However they are worded, all statements below give machine-learned estimates of the named method's results, not calculations or measurements. Some random noise has been added.

Surrogate r2SCAN predicts the segregation energy (negative when the best interface site is more stable than a site inside the semiconductor) for the Hf3Ge2/Ge(110) interface with interstitial Sc (remark: an idealized interface) to be -2.6 eV.
With the surrogate r2SCAN functional, the segregation energy (dopant energy at the best interface site minus that inside the semiconductor) for an interface between AuCu and Si(001) containing W at an interstitial site (remark: an idealized interface) works out to -1.4 eV.
As for the Ag interstitial at an interface site in the ScSi/SiGe(110) stack (remark: an idealized interface), the dopant segregation energy with surrogate r2SCAN comes out at -2.85 eV.
Going by surrogate r2SCAN, the interface segregation energy for As at a site normally held by Si at the buried interface of HfGa3-covered Si(110) (remark: an idealized interface) should be -0.8 eV.
Entry for interstitial Pd at the boundary between SiGe3(001) and a film of amorphous SiO2 (remark: an idealized interface; a learned potential made the glass): surrogate r2SCAN best-site segregation energy (interface minus semiconductor interior) = -1.0 eV.
The interfacial segregation energy for NbGa3 (relaxed from COD 8107412) on SiGe(001) with Ta at an interstitial site at the interface (remark: an idealized interface), according to surrogate r2SCAN, is -2.7 eV.
We consider Yb on SiGe(001) with one Pd atom in an interstitial position at the interface (remark: an idealized interface), for which the surrogate r2SCAN segregation energy is -2.5 eV.
Within surrogate r2SCAN, the minimum segregation energy (interface minus semiconductor interior, at the most favourable site) for one Al atom in place of a host Ge atom at the interface of Ge(111) with an overlayer of ZrSi2 (remark: an idealized interface) comes to -0.1 eV.
For the segregation energy (negative when the best interface site is more stable than a site inside the semiconductor) of Zn occupying one Ge site in the interfacial region of Zr2Si (relaxed from COD 2310931)/Ge(111) (remark: an idealized interface), surrogate r2SCAN yields -1.07 eV.
For the segregation energy (final minus initial energy as the dopant leaves the semiconductor interior for the best interface site) for the NiAs/Ge(001) interface with substitutional C (remark: an idealized interface), the surrogate r2SCAN value is about -0.7 eV.
Within the surrogate r2SCAN approximation, the interface segregation energy for one Al atom in place of a host Ge atom at the Ge(111) face beneath a layer of Ca5Si3 (remark: an idealized interface) takes the value about -0.19 eV.
The surrogate r2SCAN functional places the interface segregation energy (referenced to the dopant inside the semiconductor, negative if the best interface site attracts it) for the Na/Si(001) interface with substitutional Sn on the Si site (remark: an idealized interface) at -1.15 eV.
For the dopant segregation energy (best interface site relative to the semiconductor interior, negative if the interface is preferred) of an interstitial Ag atom at the interface of Sr on Si(001) (remark: an idealized interface), surrogate r2SCAN yields about -3.1 eV.
